Values estimated by a neural network (not simulated directly)

BaCu3Ga2 (C2/m) by ML-DFT-r2SCAN → reflectance (λ = 450 nm) 49.5 %
Pr$_2$GeO$_5$ (#62) by ML-DFT-r2SCAN → c-axis electron effective mass 0.55 m₀
CuAu(101)/BeO(11−20) (wurtzite type) by ML-r²SCAN+rVV10 (remark: this method failed a lab check) → wetting angle θ 125 °
monazite-type SrSeO$_4$, for T = 300 K by ML-DFT-r2SCAN → median τ of heat-carrying phonons 3.42 ps
titanium rhodium selenide (TiRh$_2$Se$_4$) (#12) by ML-DFT-r2SCAN → hydrostatic bulk modulus 92 GPa
ScAcTeO$_6$ (#163), for T = 300 K by ML-DFT-r2SCAN → phonon frequency below which 90% of the heat is carried 206 cm^-1
Pd$_2$Ge(10-10) [P-62m]/AlPO$_4$(0001) [P3$_1$21] interface by ML-r²SCAN+rVV10 → minimum atom–atom distance between film and substrate 1.96 Å
GeBO$_3$ (#15), for T = 300 K by ML-r²SCAN+U → lattice thermal conductivity along the c axis 4.2 W/m·K
GdTe4O12 (Pm) by ML-r²SCAN shifted to the HSE06 gap → 589 nm absorption coefficient due to k-conserving transitions 0.7 per μm
P-3m1 BaMg2Sb2(10-11) on R-3m RbErO2(10-14) by ML-r²SCAN+rVV10 → minimum atom–atom distance between film and substrate 1.98 Å
Li2FeSiSe4 (Iba2) by ML-r²SCAN and PBEsol+U → maximum e$_{31}$,f of a clamped film 0.218 C/m²
LaPt$_2$In$_3$ intermetallic (#191) by ML-DFT-r2SCAN → Debye sound velocity v$_D$ 2.23 km s⁻¹
BaGeOS$_2$ (#19) by ML-DFT-r2SCAN → K/μ 1.76
GeVO(PO4) (P-1) by ML-r²SCAN+U → vibrational contribution to the free energy at 100 K 82.0 meV per atom
Na3NpPu2S6 (C2/m) by ML-DFT-HSE06 → predicted direct gap E$_g$^dir 1.77 eV
TaRhPdIn intermetallic (#2) by ML-DFT-r2SCAN → ε$_2$ at 2 eV excluding the intraband (Drude) term 21.5
LaIn6Co4Ni2 (P4/mmm) by ML-DFT-r2SCAN → solar energy absorption of an opaque layer 44.8 %
sodium thallium cadmium fluoride (NaTlCdF$_4$) (#107) by ML-r²SCAN shifted to the HSE06 gap → zero-frequency electronic refractive index 1.66
CdSrH$_2$I$_2$ (#15) by ML-r²SCAN+rVV10 → c-axis electron effective mass 0.58 m₀
B$_7$H$_7$Br (#4) by ML-r²SCAN+rVV10 shifted to the HSE06 gap → birefringence value (Δn) at λ = 589 nm 0.050
LaMgZn2 (P63/mmc) by ML-DFT-r2SCAN → ε$_2$ at 0.75 eV excluding the intraband (Drude) term 35.7
HfIn$_7$SiNi$_2$Ir$_5$ (#156) by ML-DFT-r2SCAN → N(E$_F$) including spin-orbit coupling 0.419 per eV per atom
ZrCuO2 (P63/mmc) by ML-r²SCAN shifted to the HSE06 gap + spin-orbit coupling → limiting efficiency of a 0.5-micrometre-thick solar cell based on the direct absorption spectrum 15.2 %
Y$_2$NiZn intermetallic (#225) by ML-DFT-r2SCAN → C$_{abs}$/V of a small sphere in water (400–700 nm) 20.3 μm²/μm³